Surrogate-model predictions

{"compound": "monoclinic HfO2", "system": "P_O-Sr_Hf complex", "method": "ML-predicted HSE06", "remark": "shallow levels aren't counted", "energy of the -1/-3 transition above the valence band top [eV]": 3.24}